A fitted model's guesses for possibly hypothetical materials.

crystal; method; remark; W_sep [J/m2]
film of cubic lanthanum monoselenide (100) on rhombohedral thallium antimony telluride (10-11); ML-r2SCAN+rVV10; this method failed a lab check; 1.08